A fitted model's guesses for known or invented materials (not simulated directly):

compound; theory; electron barrier height [eV]
Ru(0001) on LaScO3(001) (orthorhombic perovskite structure); ML-r2SCAN+rVV10 with HSE06 band edges; 2.4
indium(101) coating on strontium molybdate (001) (scheelite type); ML-r2SCAN+rVV10 with HSE06 band edges; 0.8